These calculated values have been blurred a little, so none is exact.

In the case of the xenon tetrafluoride (11-1) (P21/c)/magnesium tungstate (11-1) (P2/c) heterojunction, the band offset CBM(XeF4) − CBM(MgWO4) from approximate r²SCAN+rVV10 with HSE06 band edges is -1.84 eV.
The entry for the Co Σ19(331) GB with interstitial F at site 1 records the approximate r2SCAN E_seg per defect as about -2.59 eV.
The barrier height ΦBn for AuCu3/AlGaN2 (000-1) (remark: this method failed its lab check), according to approximate r²SCAN with HSE06 band edges, is about 3.01 eV.
For the strontium stannate/BaGe0.75Ti0.25O3 interface, (001) orientation, at the in-plane lattice constant of BaTi0.25Ge0.75O3 (remark: this method failed a lab check: barrier for electrons), the band offset CBM(BaTi0.25Ge0.75O3) − CBM(SrSnO3) expected from approximate dielectric-dependent hybrid + spin-orbit coupling is -0.5 eV.
Entry for Sb in Cu at 600 K: approximate r2SCAN segregation energy at the most favorable site = about -1.13 eV.
At the approximate r²SCAN+rVV10 with HSE06 band edges level, the band offset VBM(KDyS2) − VBM(V2O5) for the KDyS2 (0001) (R-3m)/vanadium pentoxide (001) (P21/m) heterojunction (remark: 4f levels left out) is about 2.0 eV.
With the approximate r2SCAN functional, the 3D migration barrier for interstitial indium diffusion in Y2O3 (yttria) (Ia-3, #206, bixbyite, charge state +3) works out to about 1.09 eV.
This section concerns the phosphorus-magnesium pair (P_C–Mg_Si) in 4H-silicon carbide, whose complex binding energy (Mg_Si^{-1} + P_C^{+1} → (Mg_Si–P_C)^{0}, isolated defects minus complex) in approximate HSE06 is about 0.9 eV.
Note on monolayer molybdenum diselenide stacked on monolayer gallium(II) sulfide (remark: this method failed a lab check: barrier for holes): band offset VBM(GaS) − VBM(MoSe2) with approximate r²SCAN+rVV10 with HSE06 band edges is -1.3 eV.
Within the approximate HSE06 approximation, the acceptor ionization energy (0/-1) for the vacancy-silver pair (Vac_Zn–Ag_Zn) in zincblende zinc sulphide (remark: the host may rearrange around Ag_Zn–v_Zn(0); Ag_Zn–v_Zn can rearrange into a lower defect) takes the value 0.5 eV.
The entry for hafnium silicate with a crystalline IrMo metal gate (remark: a learned potential made the glass) records the approximate r2SCAN W_sep (unrelaxed) as about 1.78 J/m2.
Question: For Ga incorporated on Ge or Si sites at the boundary between the Si0.5Ge0.5 layer and the underlying Si(111) (incorporated dose: 0.65x10^14 at/cm2) (remark: the alloy is an ordered stand-in), what is the segregation energy relative to bulk silicon in approximate r2SCAN? Answer: about -0.21 eV.
The predicted relative energy E_rel on an interior Ge lattice site (main interface site taken as zero) for N substituting for Ge or Si at the interface between Si0.5Ge0.5 and the Ge(001) substrate (incorporated dose: 1.55x10^14 at/cm2) (remark: another sort of site lies lower; the alloy is an ordered stand-in), using approximate HSE06, is 0.54 eV.
Estimated energy of the highest saddle point for an impurity jump for migration of the Sn_Zn–Vac_Zn pair in ZnSe (zinc selenide) (F-43m, #216, zinc-blende, charge state 0) (approximate r2SCAN): 1.56 eV.
In this work, the (-2/-4) level relative to the valence band maximum for the germanium-germanium pair (Ge_Si–Ge_Si) in β-silicon nitride (remark: Ge_Si–Ge_Si(-4) has rearranged away from the named sites; Ge_Si–Ge_Si(-4) may not be converged; some electrons of Ge_Si–Ge_Si(-4) may be the host's own) at the approximate r2SCAN level is 5.2 eV.
Property: barrier height ΦBp; system: Nb on H-terminated diamond(111) (remark: this method failed its lab check); approximate r²SCAN with HSE06 band edges value: about 0.4 eV.
